Crystal  Symmetry  Case  Functional  Remark  Result
triclinic copper americium oxide Cu4AmO4  P1, triclinic  -  ML-r2SCAN+rVV10  -  DOS(E_F) 0.26 per eV per atom
cubic indium oxide (In2O3)  Ia-3, cubic  aluminum substituting for indium (AlIn)  ML-HSE06  further charges may be stable  (1+/0) thermodynamic transition level below the conduction band edge 2.0 eV
trigonal rubidium neptunium vanadium bromide RbNpVBr6  P-31c, trigonal  -  ML-r2SCAN+U  -  predicted smallest valence-to-conduction band separation at the same k-point 2.0 eV
Y3Ag4AsS8  R-3m  (0001) surface  ML-r2SCAN+rVV10  -  predicted band gap energy at the crystal face 0.9 eV
Ca3Co5  P-62m  -  ML-r2SCAN  -  Im ε_inter at ħω = 1.5 eV 22
CdMg3Se4  P-43m  -  ML-r2SCAN + spin-orbit coupling  -  spin splitting of the conduction band 0 meV
BiCuZrS4  Imma  at 300 K  ML-r2SCAN  -  lattice contribution to the thermal diffusivity 1.3 mm²/s
cubic Eu3Ni4Ga4 intermetallic  I-43m, cubic  -  ML-r2SCAN  -  absorption cross section per unit volume of a small sphere in water from 400 to 700 nm 20 μm²/μm³
tetragonal lanthanum nickel phosphide La4Ni3P8  I-42m, tetragonal  -  ML-r2SCAN+rVV10  -  stiffness matrix element C12 61 GPa
tetragonal Au1 Cd1 Li1 S6 Zr2  I-4, tetragonal  -  ML-r2SCAN shifted to the HSE06 gap  -  long-wavelength refractive-index anisotropy 0.09
triclinic Be4 Gd5 Mo1 O19 Re2  P-1, triclinic  -  ML-r2SCAN  -  energy separation to the next conduction band of the same spin 0.1 eV
trigonal Y3PtGa2 intermetallic  P-3m1, trigonal  -  ML-r2SCAN  -  absorption cross section per unit volume of a small sphere in water from 700 to 1350 nm 5.9 μm²/μm³
orthorhombic nickel titanium telluride Ni2TiTe2  Pnma, orthorhombic  -  ML-r2SCAN  -  saturation magnetic polarisation J_s 0.01 T
monoclinic rubidium vanadium molybdenum oxide RbVMoO6  P21/m, monoclinic  -  ML-DD-r2SCANH with spin-orbit coupling  -  energy by which the lowest direct gap exceeds the band gap with the DD-r2SCANH functional 0.04 eV
film of cubic Ag(110) on trigonal SiO2(10-10)  -  -  ML-r2SCAN+rVV10  -  interface dipole -2.4 eV
rhombohedral lanthanum vanadium oxide La6VO12  R-3, rhombohedral  -  ML-r2SCAN  -  atomization energy per atom 6.7 eV/atom